compound & functional & free energy of segregation to grain boundaries [eV] \\
\hline
Cu alloyed with As (T = 500 K) & ML-r²SCAN & -0.62 \\
Cu alloyed with Hg (T = 500 K) & ML-r²SCAN & -0.54 \\
W alloyed with Zn (T = 650 K) & ML-r²SCAN & -0.91 \\
Tl in Ta at 400 K & ML-r²SCAN & -0.56 \\
Au alloyed with Zn (T = 500 K) & ML-r²SCAN & -0.18 \\
Mo alloyed with Pd (T = 500 K) & ML-r²SCAN & -1.19 \\
Pt alloyed with Al (T = 900 K) & ML-r²SCAN & 0.01 \\
Mn in Co at 900 K & ML-r²SCAN & -0.25 \\
W alloyed with Be (T = 650 K) & ML-r²SCAN & -1.86 \\
Ga in Ag at 850 K & ML-r²SCAN & -0.19 \\
Ag alloyed with H (T = 550 K) & ML-r²SCAN & 0.00 \\
Au alloyed with N (T = 750 K) & ML-r²SCAN & -0.31 \\
W alloyed with Cr (T = 750 K) & ML-r²SCAN & -0.59 \\
Ti alloyed with Re (T = 650 K) & ML-r²SCAN & -0.44 \\
Ni alloyed with B (T = 900 K) & ML-r²SCAN & -1.58 \\
Cu alloyed with Hg (T = 850 K) & ML-r²SCAN & -0.51 \\
Ti alloyed with Pt (T = 600 K) & ML-r²SCAN & -0.42 \\
Ta alloyed with I (T = 600 K) & ML-r²SCAN & -1.24 \\
Co alloyed with Pt (T = 450 K) & ML-r²SCAN & -0.31 \\
Cu alloyed with Sb (T = 700 K) & ML-r²SCAN & -0.72 \\
Ni alloyed with Zn (T = 600 K) & ML-r²SCAN & -0.17 \\
Ir in Al at 700 K & ML-r²SCAN & -0.62 \\
Pd alloyed with Zn (T = 700 K) & ML-r²SCAN & -0.11 \\
Hg in Ni at 800 K & ML-r²SCAN & -0.79 \\